Output of a DFT surrogate for materials that may not exist (not simulated directly):

compound, space group, system, method, remark, result
Fe3Co9Mo2Rh2, Im-3m, "Co and Rh on each other's sites, charge: 0", ML-DFT-r2SCAN, -, energy to exchange two nearby atoms -0.20 eV
SrLaGe2BS8, P21/c, (11-1) surface, ML-DFT-r2SCAN, -, ionization potential 5.95 eV
P-4m2 HgCdTe2(100) [zincblende (110)] on C2/c Al2Ge2O7(100), -, -, ML-r2SCAN+rVV10, this method failed a lab check, work of separation 0.51 J/m²
amorphous Si47Y35Mg18 oxide, -, -, ML-DFT-r2SCAN, a learned potential made the glass, predicted gap with tail states 4.56 eV
SrGa3AgTe6, "P-1, no. 2", -, ML-r2SCAN+rVV10, -, mean electron mass 0.38 electron masses
Ca2AlSnAs, P21/m, -, ML-DFT-r2SCAN, -, mean electron mass 0.41 electron masses
Fd-3m LaRh2(110) on P63mc AgCl(0001)A, -, -, ML-r2SCAN+rVV10 with HSE06 band edges, this method failed a lab check, electron barrier 0.26 eV
FeSnNbO6, "P4_2nm, no. 102", -, ML-r2SCAN+U, -, mean electron mass 4.2 electron masses
KBr (110) [Fm-3m]/BaZnF4 (110) [Cmc2_1] stack, -, -, ML-r2SCAN+rVV10, this method failed a lab check, work of separation 0.61 J/m²
Nb2WSi6, C222, -, ML-DFT-r2SCAN, -, bulk modulus 202 GPa
Te21H21NO, "P1, no. 1", -, ML-DFT-HSE06, -, predicted band gap 1.17 eV
"CaRu electrode on a-HfO2, with 4.5 O/nm² at the interface", -, -, ML-DFT-r2SCAN, a learned potential made the glass; this method failed a lab check, effective work function 3.44 eV
CsPSe3F6, "C2/m, no. 12", -, ML-DFT-HSE06, -, electronic permittivity 2.90
"RhO2 contact on Si (100), with Be segregation", -, -, ML-r2SCAN with HSE06 band edges, this method failed a lab check, electron barrier 0.63 eV
Ca3Pd15Bi2, "P6_3/mmc, no. 194", -, ML-DFT-r2SCAN, -, plasma frequency 2.66 eV
NiCoTe2, "P-4m2, no. 115", -, ML-r2SCAN+rVV10, -, shear modulus 20.6 GPa
Fe3Co, "Fm-3m, no. 225", -, ML-DFT-r2SCAN, -, mean linear thermal expansion at 300 K 10.0 ppm/K
Dy6ScSb2Ir3O12(10-13) slab, "P6_3mc, no. 186", -, ML-DFT-r2SCAN, -, surface energy 1.25 J/m²
stack with a mixed oxide of calcium (50%) and lead (50%) between amorphous SiO2 and amorphous HfO2, -, -, ML-DFT-r2SCAN, a learned potential made the glass; this method failed a lab check; the HfO2 is largely crystalline, threshold shift -0.888 V
WBaO3, R-3, -, ML-r2SCAN+rVV10, -, mean lattice thermal conductivity with one isotope of each element at 300 K by the Boltzmann equation in r2SCAN 4.0 W/(m K)
TiNi2Ga on CdS(0001), -, -, ML-DFT-r2SCAN, -, interface energy -0.17 J/m²
amorphous WFeMo (atomic ratio W:Fe:Mo = 77:14:9), -, -, ML-DFT-r2SCAN, a learned potential made the glass; the modulus is about 15% above a fully relaxed glass's, Young's modulus 211 GPa
SnP2, P43212, -, ML-DFT-r2SCAN, -, predicted band gap 1.20 eV
NaV6O11, "P2_1/c, no. 14", -, ML-DFT-r2SCAN, -, mean linear thermal expansion at 300 K 8.1 ppm/K